Machine-learning estimates, not calculations

With ML-predicted r2SCAN+rVV10, we obtain for hexagonal NbN(10-11)/rhombohedral Ni3S2(10-11) a work of separation W_sep of 3.07 J/m2.